Output of a DFT surrogate for known or invented materials (not calculations)

When Nb<sub>2</sub>WC (101) in #63 is calculated with ML-r2SCAN+rVV10, the work function is 4.38 eV.

We ran an ML model of a dielectric-dependent hybrid + SOC on the interface of Sr<sub>0.5</sub>Ca<sub>0.5</sub>TiO<sub>3</sub> with calcium stannate, (001) orientation, at the in-plane lattice constant of SrTiO<sub>3</sub> (remark: this method failed a lab check) and found that its electron barrier from the first layer into the second is 0.56 eV.

We ran ML-r2SCAN meta-GGA on Co<sub>2</sub>NiPt<sub>12</sub>Rh in #162 and found that its plasma frequency is 5.18 eV.

When a neutral P vacancy in NaGeP2 in I-42d (P-rich) is calculated with ML-r2SCAN meta-GGA, the formation energy is 0.81 eV.

When amorphous Ga53Fe26Al21 oxide is calculated with ML-r2SCAN+rVV10 (remark: a learned potential made the glass), the density is 4.73 g/cm³.

We ran an ML model of the study of adsorption in HSE06+D4 (starting from r2SCAN's structures) on Rb<sub>2</sub>IrH<sub>4</sub>Cl<sub>2</sub> (101) in #139 and found that its adsorption energy of F by HSE06+D4 is 0.22 eV.

When Mg<sub>3</sub>BiAs in #186 is calculated with ML-r2SCAN and r2SCAN+rVV10, the electronic permittivity is 11.2.

When Zr<sub>2</sub>N<sub>2</sub>Te in #15 (T = 300 K) is calculated with ML-r2SCAN meta-GGA, the isotopically pure lattice thermal conductivity is 7.6 W/(m K).

When C<sub>4</sub>H<sub>8</sub>BF<sub>4</sub>LiO in #14 is calculated with ML-r2SCAN+rVV10, the electron effective mass is 2.06 m_e.

We ran ML-HSE06 + SOC on the interface of GaAs<sub>0.875</sub>P<sub>0.125</sub> with AlAs<sub>0.8125</sub>P<sub>0.1875</sub>, (110) orientation, at the in-plane lattice constant of Ge (remark: this method failed a lab check) and found that its electron barrier from the first layer into the second is -0.02 eV.

When the molybdenum/6H-SiC(000-1) interface is calculated with ML-r2SCAN meta-GGA, the interface energy is 1.83 J/m².

We ran ML-HSE06 + SOC on the interface of Zn<sub>0.1875</sub>Cd<sub>0.8125</sub>S with germanium, (001) orientation, at the in-plane lattice constant of GaAs (remark: this method failed a lab check) and found that its hole barrier from the first layer into the second is -1.88 eV.

We ran ML-r2SCAN+rVV10 on CsAgHfSe<sub>2</sub>S (100) in #62 (from the bulk band edges) and found that its ionization potential is 2.62 eV.

When an isolated Hf solute atom in germanium in #166 is calculated with ML-r2SCAN+rVV10, the heat of solution from its element is 0.93 eV.

When the (12-38) surface of Sr2Mo16Pb3O41 in R3 (from the bulk band edges) is calculated with ML-r2SCAN+U, the ionization potential is 5.86 eV.

When molybdic anhydride in #7 is calculated with ML-r2SCAN meta-GGA, the electronic permittivity is 5.26.

When Ba<sub>2</sub>CdSi<sub>2</sub>O<sub>7</sub> in #113 is calculated with ML-r2SCAN meta-GGA, the electron effective mass is 0.48 m_e.

We ran ML-r2SCAN meta-GGA on boron antimonide (110) in #216 and found that its ionization potential is 4.86 eV.

When Ga<sub>7</sub>As<sub>3</sub>O<sub>18</sub> in #10 is calculated with ML-r2SCAN meta-GGA, the formation energy is -1.79 eV/atom.

When amorphous Si<sub>73</sub>N<sub>18</sub>O<sub>3</sub>H<sub>6</sub> (2.140 g/cc) is calculated with ML-r2SCAN meta-GGA (remark: a learned potential made the glass), the static dielectric constant is 13.0.

We ran ML-r2SCAN+rVV10 with HSE06 band edges on I on Te's site in TiGeTe4 in Cmc21 (remark: further charges may be stable) and found that its transition level above valence band (+1/0) is 0.62 eV.

When strontium selenide (100) covered by indium(101) is calculated with ML-r2SCAN+rVV10 with HSE06 band edges (remark: this method failed a lab check), the electron barrier is 1.02 eV.

When Y<sub>3</sub>Ge<sub>2</sub> in #148 is calculated with ML-DFT (PBEsol), the shear modulus is 38.7 GPa.

When Sr<sub>7</sub>VO<sub>8</sub> in #2 is calculated with ML-r2SCAN+U, the estimated band gap is 1.76 eV.